ML-DFT (r2SCAN) gives La<sub>4</sub>Al<sub>2</sub>Ga (space group Cm, monoclinic) a stiffness coefficient c<sub>33</sub> of 68 GPa.

ML-DFT (r2SCAN) predicts that CaMnSi3 (space group I4mm) has a stiffness coefficient c<sub>33</sub> of 175 GPa.

ML-DFT (r2SCAN) predicts that Ta<sub>2</sub>CoNi<sub>6</sub> (space group C2/m, monoclinic) has a stiffness coefficient c<sub>33</sub> of 383 GPa.

ML-DFT (r2SCAN) predicts that Zr<sub>3</sub>Sn<sub>5</sub> (space group P-31m, trigonal) has a stiffness coefficient c<sub>33</sub> of 145 GPa.

ML-DFT (r2SCAN) predicts that InHf<sub>4</sub>N<sub>3</sub> (space group P6<sub>3</sub>/mmc, hexagonal) has a stiffness coefficient c<sub>33</sub> of 335 GPa.

ML-r2SCAN+rVV10 predicts that Ta<sub>5</sub>CSe<sub>9</sub>S<sub>2</sub> (space group P-3m1, trigonal) has a stiffness coefficient c<sub>33</sub> of 46 GPa.

ML-DFT (r2SCAN) predicts that Sr5Fe4BiSb2P2 (space group Pmm2) has a stiffness coefficient c<sub>33</sub> of 75 GPa.

ML-DFT (r2SCAN) predicts that BaAlSnH (space group P3m1) has a stiffness coefficient c<sub>33</sub> of 68 GPa.

ML-DFT (r2SCAN) gives Ti<sub>3</sub>ZrC<sub>2</sub>As<sub>2</sub> (space group P3m1, trigonal) a stiffness coefficient c<sub>33</sub> of 300 GPa.

ML-DFT (r2SCAN) gives In<sub>2</sub>MgO<sub>5</sub> (space group Cmcm, orthorhombic) a stiffness coefficient c<sub>33</sub> of 197 GPa.

ML-DFT (r2SCAN) predicts that TiPt<sub>3</sub>Ga<sub>2</sub> (space group P-3m1, trigonal) has a stiffness coefficient c<sub>33</sub> of 257 GPa.

ML-DFT (r2SCAN) gives NaIO<sub>4</sub> (space group I4<sub>1</sub>/a, tetragonal) a stiffness coefficient c<sub>33</sub> of 58 GPa.

ML-DFT (r2SCAN) predicts that Sc<sub>5</sub>Pt<sub>4</sub>Sn (space group P4/mmm, tetragonal) has a stiffness coefficient c<sub>33</sub> of 163 GPa.

ML-DFT (r2SCAN) gives LaV<sub>3</sub>Se<sub>6</sub> (space group R-3, rhombohedral) a stiffness coefficient c<sub>33</sub> of 82 GPa.

ML-DFT (r2SCAN) gives Cs2S4VW (space group #187) a stiffness coefficient c<sub>33</sub> of 112 GPa.

ML-DFT (r2SCAN) gives Zn<sub>3</sub>TiO<sub>5</sub> (space group Pca2<sub>1</sub>, orthorhombic) a stiffness coefficient c<sub>33</sub> of 227 GPa.

ML-DFT (r2SCAN) gives SnMn<sub>2</sub>Al<sub>10</sub> (space group Cmcm, orthorhombic) a stiffness coefficient c<sub>33</sub> of 158 GPa.

ML-DFT (r2SCAN) predicts that ThCdGe<sub>4</sub>Pd<sub>11</sub> (space group P4/mmm, tetragonal) has a stiffness coefficient c<sub>33</sub> of 197 GPa.

ML-r2SCAN+U predicts that Ni<sub>2</sub>Mn<sub>3</sub>Sn(PO<sub>4</sub>)<sub>6</sub> (space group P1, triclinic) has a stiffness coefficient c<sub>33</sub> of 213 GPa.

ML-DFT (r2SCAN) gives Re<sub>4</sub>SiGeN<sub>2</sub> (space group R3, rhombohedral) a stiffness coefficient c<sub>33</sub> of 417 GPa.

ML-DFT (r2SCAN) predicts that Sc8RuGa2 (space group C2/m) has a stiffness coefficient c<sub>33</sub> of 123 GPa.

ML-DFT (r2SCAN) gives Ti<sub>3</sub>TaIn<sub>2</sub> (space group P4/mmm, tetragonal) a stiffness coefficient c<sub>33</sub> of 152 GPa.

ML-DFT (r2SCAN) predicts that YNiGa<sub>5</sub> (space group P4/mmm, tetragonal) has a stiffness coefficient c<sub>33</sub> of 167 GPa.

ML-DFT (r2SCAN) predicts that CaSc<sub>3</sub>Rh<sub>4</sub> (space group P4/mmm, tetragonal) has a stiffness coefficient c<sub>33</sub> of 199 GPa.